- YAg2 (Fm-3m), (110) surface: ML-DFT (r2SCAN) WF 3.56 eV